Surrogate-model predictions

## P63/mmc Co (0001) with a Pm-3m Ni3Ge (100) overlayer
ML-r²SCAN+rVV10 results
work of separation: 4.51 J/m²

## Ibam Ba2ZnSb2 (110) with a P21/m HfS3 (001) overlayer
ML-r²SCAN+rVV10 results
work of separation: 0.42 J/m²

## I4/mmm NbPd3(101) on Cmc21 Si2N2O(110)
ML-r²SCAN+rVV10 results
remark: this method failed a lab check: work of separation
work of separation: 3.14 J/m²

## Sr-terminated SrHfO3 (010)/Ba (110) interface
ML-r²SCAN+rVV10 results
remark: this method failed a lab check: a work of adhesion's change between two substrates
work of separation: 0.81 J/m²

## P4/nmm LaOF (001) with an I4mm BaSrTi2O6 (110) [perovskite (100)] overlayer
ML-r²SCAN+rVV10 results
work of separation: 2.02 J/m²

## Cmce KO (110) with a P6/mmm YB2 (10-11) overlayer
ML-r²SCAN+rVV10 results
remark: this method failed a lab check: work of separation
work of separation: 2.36 J/m²

## Fd-3m Mg2GeO4 (111) with a Pnnm RuP2 (010) overlayer
ML-r²SCAN+rVV10 results
work of separation: 2.13 J/m²

## Pnma MoO3 (100) with an I4/m Zr5Te4 (100) overlayer
ML-r²SCAN+rVV10 results
remark: this method failed a lab check: work of separation
work of separation: 1.53 J/m²

## R3m NiS (10-11) with a Pmmn Ag3Sn (001) overlayer
ML-r²SCAN+rVV10 results
work of separation: 1.39 J/m²

## P63/mmc V2AlC (0001) with a P63/mmc Tc (10-10) overlayer
ML-r²SCAN+rVV10 results
work of separation: 5.55 J/m²

## P6/mmm LaZn5(10-10) on I-42d CuGaSe2(103)
ML-r²SCAN+rVV10 results
remark: this method failed a lab check: work of separation
work of separation: 1.91 J/m²

## I4/mmm VNi3 (112) with a Fm-3m Ni (111) overlayer
ML-r²SCAN+rVV10 results
work of separation: 5.43 J/m²

## P6/mmm BaAg5 (0001) with an Im-3m W (110) overlayer
ML-r²SCAN+rVV10 results
work of separation: 2.89 J/m²

## P3121 AlAsO4 (01-12) with a Pm-3m FeRh (110) overlayer
ML-r²SCAN+rVV10 results
remark: this method failed a lab check: work of separation
work of separation: 1.91 J/m²

## P-3m1 Sb2Te(0001) on Im-3m Cs(111)
ML-r²SCAN+rVV10 results
work of separation: 0.69 J/m²

## P-31c Ti6O(0001) on P-3m1 Sc2C(10-10)
ML-r²SCAN+rVV10 results
work of separation: 2.72 J/m²

## HfGeO4 (112)/Co (0001) interface
ML-r²SCAN+rVV10 results
remark: this method failed a lab check: a work of adhesion's change between two substrates
work of separation: 1.9 J/m²

## I4/mcm Fe2B (001) with a Pm-3m LuMg (100) overlayer
ML-r²SCAN+rVV10 results
work of separation: 4.56 J/m²

## Fm-3m SnTe (100) with a Fm-3m PbS (100) overlayer
ML-r²SCAN+rVV10 results
work of separation: 0.38 J/m²

## Pnma MoO3 (100) with a Cmc21 Bi2GeO5 (100) overlayer
ML-r²SCAN+rVV10 results
work of separation: 0.4 J/m²

## P42/mnm TiO2 (101) with a Fm-3m Na2S (111) overlayer
ML-r²SCAN+rVV10 results
work of separation: 0.42 J/m²

## ZnGa2O4 (001)/Zr (0001) interface
ML-r²SCAN+rVV10 results
remark: this method failed a lab check: a work of adhesion's change between two substrates
work of separation: 2.89 J/m²

## I41md TaP (101) with a P-6m2 WN (0001) overlayer
ML-r²SCAN+rVV10 results
work of separation: 5.05 J/m²

## P21/c La2Si2O7 (001) with a Pnma BaCO3 (100) overlayer
ML-r²SCAN+rVV10 results
work of separation: 1.17 J/m²

## Fm-3m LiF (100) with a P4/nmm AgLaOS (001) overlayer
ML-r²SCAN+rVV10 results
work of separation: 0.46 J/m²

## Fm-3m Pb (110) with a Pa-3 CuS2 (110) overlayer
ML-r²SCAN+rVV10 results
work of separation: 0.9 J/m²

## Fm-3m KCl (100) with a P6/mmm VB2 (10-12) overlayer
ML-r²SCAN+rVV10 results
remark: this method failed a lab check: work of separation
work of separation: 0.69 J/m²

## P41212 SiO2 (101) with a Pm-3m PaIr3 (111) overlayer
ML-r²SCAN+rVV10 results
remark: this method failed a lab check: work of separation
work of separation: 2.93 J/m²

## Pm-3m SmRh(110) on Fm-3m RbBr(100)
ML-r²SCAN+rVV10 results
remark: this method failed a lab check: work of separation
work of separation: 0.5 J/m²

## Pa-3 FeS2 (100) with a Fm-3m NdN (100) overlayer
ML-r²SCAN+rVV10 results
work of separation: 1.54 J/m²

## P6/mmm TaB2(0001) on Fd-3m LaRu2(110)
ML-r²SCAN+rVV10 results
work of separation: 4.91 J/m²

## I41/a CaWO4 (001) with a R-3m Y2C (10-14) overlayer
ML-r²SCAN+rVV10 results
remark: this method failed a lab check: work of separation
work of separation: 2.22 J/m²